Values estimated by a neural network for real and hypothetical materials

According to ML-r2SCAN+rVV10 with HSE06 band edges, the As(0001)–1L-InSe interface (remark: this method failed a lab check) has an electron Schottky barrier of 0.51 eV.
At the ML-r2SCAN+rVV10 with HSE06 band edges level, the Ir(110)–1L-InSe interface (remark: this method failed a lab check) shows an electron Schottky barrier of 0.70 eV.
At the ML-r2SCAN+rVV10 with HSE06 band edges level, monolayer ZrSe2 on Ti(10-11) (remark: this method failed a lab check) shows an electron Schottky barrier of 0.41 eV.
According to ML-r2SCAN+rVV10 with HSE06 band edges, the VTe₂–1L-MoSSe (S side down) interface (remark: this method failed a lab check) has an electron Schottky barrier of 0.53 eV.
At the ML-r2SCAN+rVV10 with HSE06 band edges level, monolayer SnO on Cu(100) (remark: this method failed a lab check) shows an electron Schottky barrier of 1.59 eV.
According to ML-r2SCAN+rVV10 with HSE06 band edges, monolayer InSe on RuAl(110) (remark: this method failed a lab check) has an electron Schottky barrier of 0.84 eV.
At the ML-r2SCAN+rVV10 with HSE06 band edges level, monolayer SnS2 on TiSe2 (remark: this method failed a lab check) shows an electron Schottky barrier of 0.51 eV.
According to ML-r2SCAN+rVV10 with HSE06 band edges, the Al(110)–1L-SnS interface (remark: this method failed a lab check) has an electron Schottky barrier of 0.75 eV.
According to ML-r2SCAN+rVV10 with HSE06 band edges, the Pd(100)–1L-ZrS₃ interface (remark: this method failed a lab check) has an electron Schottky barrier of 0.46 eV.
At the ML-r2SCAN+rVV10 with HSE06 band edges level, the Cu(100)–1L-MoSi₂N₄ interface (remark: this method failed a lab check) shows an electron Schottky barrier of 0.13 eV.
According to ML-r2SCAN+rVV10 with HSE06 band edges, the Cr(110)–1L-WS₂ interface (remark: this method failed a lab check) has an electron Schottky barrier of 0.83 eV.
According to ML-r2SCAN+rVV10 with HSE06 band edges, monolayer PtS2 on Mg(10-10) (remark: this method failed a lab check) has an electron Schottky barrier of 1.13 eV.
At the ML-r2SCAN+rVV10 with HSE06 band edges level, the As(0001)–1L-BiOBr interface (remark: this method failed a lab check) shows an electron Schottky barrier of -0.14 eV.
At the ML-r2SCAN+rVV10 with HSE06 band edges level, the Mg(0001)–1L-α-In₂Se₃ (tetrahedral In down) interface (remark: this method failed a lab check) shows an electron Schottky barrier of 0.07 eV.
According to ML-r2SCAN+rVV10 with HSE06 band edges, the VN(100)–1L-MoTe₂ interface (remark: this method failed a lab check) has an electron Schottky barrier of 0.30 eV.
At the ML-r2SCAN+rVV10 with HSE06 band edges level, monolayer SnS on ZrSiTe (remark: this method failed a lab check) shows an electron Schottky barrier of 1.72 eV.
According to ML-r2SCAN+rVV10 with HSE06 band edges, the AuIn₂(111)–1L-WSe₂ interface (remark: this method failed a lab check) has an electron Schottky barrier of 0.74 eV.
According to ML-r2SCAN+rVV10 with HSE06 band edges, the MoSi₂(110)–1L-GaTe interface (remark: this method failed a lab check) has an electron Schottky barrier of 0.49 eV.
At the ML-r2SCAN+rVV10 with HSE06 band edges level, the Sc(10-10)–1L-HfS₂ interface (remark: this method failed a lab check) shows an electron Schottky barrier of 0.46 eV.
At the ML-r2SCAN+rVV10 with HSE06 band edges level, the 1T-TaSe₂–1L-BiOI interface (remark: this method failed a lab check) shows an electron Schottky barrier of 0.20 eV.
At the ML-r2SCAN+rVV10 with HSE06 band edges level, the CoSi₂(111)–1L-WSSe (S side down) interface (remark: this method failed a lab check) shows an electron Schottky barrier of 1.10 eV.
According to ML-r2SCAN+rVV10 with HSE06 band edges, the Ag(111)–1L-BiOI interface (remark: this method failed a lab check) has an electron Schottky barrier of -0.57 eV.
At the ML-r2SCAN+rVV10 with HSE06 band edges level, the Mo(110)–1L-PtS₂ interface (remark: this method failed a lab check) shows an electron Schottky barrier of 1.30 eV.
According to ML-r2SCAN+rVV10 with HSE06 band edges, the VSe₂–1L-ZrSe₂ interface (remark: this method failed a lab check) has an electron Schottky barrier of 0.36 eV.